Machine-learning estimates for real and hypothetical materials:

When amorphous Ta0.9Zr0.1O2.45 on 4H-SiC is calculated with ML-r²SCAN with hybrid band edges (remark: a learned potential made the glass; this method failed a lab check), the conduction band offset (Ta0.9Zr0.1O2.45 relative to 4H-SiC) is 0.34 eV. When 1L WSe2 with an a-Ti0.7B0.3O1.85 overlayer is calculated with ML-r²SCAN with hybrid band edges (remark: a learned potential made the glass; this method failed a lab check), the conduction band offset (Ti0.7B0.3O1.85 relative to WSe2) is -0.16 eV.